Q: What does ML-r2SCAN give for WSbF [Pmmn]?
A: The plasma frequency is 4.4 eV.

Q: What does ML-r2SCAN give for Fe9Nb4Si4 [Pmmm]?
A: The plasma frequency is 1.7 eV.

Task: estimate the ML-r2SCAN+rVV10, from the Fermi surface result for Ti3GeN [Cmcm].
Answer: mean plasma frequency 3.4 eV

Q: What does ML-r2SCAN give for Sn6NiIn3Zn27Al [Pm]?
A: The plasma frequency is 5.0 eV.